Machine-learning estimates for possibly hypothetical materials (not first-principles results).

[ML-r2SCAN with HSE06 band edges] ordered CaZr0.5Ti0.5SiO5 (space group P-1, no. 2), vanadium substituting for Ti (remark: further charges may be stable): donor level (+1/0) above E_v = 2.56 eV
[ML-r2SCAN+rVV10] strontium calcium lead selenide Sr2CaPbSe4 (space group P2/m, no. 10): effective mass of a hole (m*_h) = 0.67 m_e
[ML-r²SCAN] TiCu2Al on AlGaSb2(110): interface energy = 0.96 J/m^2
[an ML model of a dielectric-dependent hybrid + spin-orbit coupling] PbZr0.75Hf0.25O3/La0.5Bi0.5In0.5Y0.5O3 heterojunction on a (001) LaAl0.25Y0.75O3 substrate (remark: this method failed a lab check): CBM of La0.5Bi0.5In0.5Y0.5O3 relative to PbZr0.75Hf0.25O3 = 0.80 eV
[ML-r2SCAN+rVV10] Pbcn MgTe2O5(110) on Fd-3m MgAl2O4(100), fit 2 (remark: this method failed a lab check): work of separation = 2.02 J/m^2
[ML-r2SCAN with HSE06 band edges] BaLa2O4 (space group Pnma), Gd on Ba's site, in the growth that favours it most (remark: further charges may be stable): defect formation energy with E_F halfway between the VBM and CBM = -1.03 eV
[ML-r²SCAN] amorphous Al47Sc28As25 oxide (remark: a learned potential made the glass): estimated electronic band gap taking tail states into account = 3.86 eV
[ML-r²SCAN] thorium aluminum silicide ThAlSi2 (space group P-6m2, no. 187): bulk elastic modulus = 95 GPa
[ML-r2SCAN+rVV10 with HSE06 band edges] RbBr(100) (Fm-3m)/AlInP2(100) (P-4m2) [zincblende (110)] junction: VBM of RbBr relative to AlInP2 = -2.11 eV
[ML-r2SCAN with HSE06's shift] melt-quenched amorphous Al0.56La0.44O1.5 (remark: a learned potential made the glass; this method failed a lab check): estimated optical band gap (Tauc) = 5.76 eV
[ML-r²SCAN] intermetallic Pr2Nb4V8Co (space group P-6m2, no. 187): bulk elastic modulus = 121 GPa
[ML-r2SCAN with HSE06 band edges] ordered Mg0.5Zn0.5S (space group Pmc21, no. 26), Li substituting for Zn (remark: further charges may be stable): acceptor level (0/−1) above E_v = 0.79 eV
[ML-r2SCAN with HSE06's shift] melt-quenched amorphous SiAlZrOxNy (Si:Al:Zr = 59:26:15, O:N = 93:7) (remark: a learned potential made the glass; this method failed a lab check): estimated optical band gap (Tauc) = 5.20 eV
[ML-r²SCAN] intermetallic Y2Ni7Al12 (space group P-6, no. 174): bare plasma frequency ω_pl = 3.26 eV
[ML-r²SCAN] strontium actinium gallium oxide SrAcGaO4 (space group C2/c, no. 15): m_e* = 0.42 m_e
[ML-r2SCAN with hybrid band edges] monolayer WS2 channel with a Sr2Nb2O7 dielectric (remark: a learned potential made the glass; this method failed a lab check): CBM of Sr2Nb2O7 relative to WS2 = 2.26 eV